Surrogate-model predictions

Crystal; Symmetry; Case; Functional; Result
InGaZnO4; P2/m, monoclinic; (Nb_In + Nb_Zn) complex, ordered alloy; ML-estimated HSE06 hybrid DFT; complex binding energy (Nb_In²⁺ + Nb_Zn⁺ -> (Nb_In-Nb_Zn)³⁺, > 0 is attractive) -0.34 eV
wurtzite GaN; -; (La_Ga + N_i) complex; ML-predicted HSE06 hybrid DFT; complex binding energy (La_Ga⁰ + N_i⁺ -> (La_Ga-N_i)⁺, > 0 is attractive) -0.01 eV
β-SiC; -; (P_Si + Mn_i) complex; ML-predicted HSE06 hybrid DFT; complex binding energy (neutral defects, > 0 is attractive) 0.35 eV
sinoite (Si2N2O); -; (V_N + Cl_i) complex; ML-HSE06 hybrid DFT; complex binding energy (V_N⁰ + Cl_i⁻ -> (V_N-Cl_i)⁻, > 0 is attractive) 2.21 eV
zincite (ZnO); -; (Mg_Zn + Be_i) complex; estimated HSE06 hybrid DFT; complex binding energy (Fermi level at the valence band maximum, > 0 is attractive) 0.02 eV
diamond cubic Si; Fd-3m, cubic; (Mg_Si + Ni_i) complex; ML-HSE06 hybrid DFT; complex binding energy (Mg_Si⁺ + Ni_i⁰ -> (Mg_Si-Ni_i)⁺, > 0 is attractive) 1.22 eV
zinc-blende ZnSe; -; (Ga_Zn + Zr_Zn) complex; ML-HSE06 hybrid DFT; complex binding energy (neutral defects, > 0 is attractive) 0.23 eV
ceria (CeO2); -; (Co_i + Fe_i) complex; estimated HSE06 hybrid DFT; complex binding energy (Co_i⁺ + Fe_i⁰ -> (Co_i-Fe_i)⁺, > 0 is attractive) 0.53 eV
monoclinic HfO2; P2_1/c, monoclinic; (Cd_Hf + Co_i) complex; estimated HSE06 hybrid DFT; complex binding energy (Cd_Hf²⁻ + Co_i³⁺ -> (Cd_Hf-Co_i)⁺, > 0 is attractive) 2.31 eV
CaF2; Fm-3m, cubic; (Hf_Ca + La_Ca) complex; ML-predicted HSE06 hybrid DFT; complex binding energy (Fermi level at the conduction band minimum, > 0 is attractive) 0.66 eV
rutile SnO2; P4_2/mnm, tetragonal; (N_O + Fe_i) complex; ML-estimated HSE06 hybrid DFT; complex binding energy (N_O²⁺ + Fe_i³⁺ -> (N_O-Fe_i)⁵⁺, > 0 is attractive) -0.56 eV
cubic diamond (C); -; (V_C + Co_i) complex; ML-predicted HSE06 hybrid DFT; complex binding energy (Fermi level in the middle of the gap, > 0 is attractive) 5.59 eV
tetragonal SrTiO3; I4/mcm; Cl on O's site next to a vacancy of Sr; ML-predicted HSE06 hybrid DFT; complex binding energy (neutral defects, > 0 is attractive) 3.04 eV
diamond-cubic Ge; Fd-3m, cubic; (Bi_Ge + Zn_Ge) complex; surrogate HSE06 hybrid DFT; complex binding energy (Fermi level at the conduction band minimum, > 0 is attractive) 0.8 eV
zinc-blende Si0.5Ge0.5; -; (Al_Si + V_Ge) complex, ordered alloy; ML-HSE06 hybrid DFT; complex binding energy (neutral defects, > 0 is attractive) 0.97 eV
anatase TiO2; I41/amd; F on O's site next to S on O's site; ML-predicted HSE06 hybrid DFT; complex binding energy (F_O⁺ + S_O⁰ -> (F_O-S_O)⁺, > 0 is attractive) 0.09 eV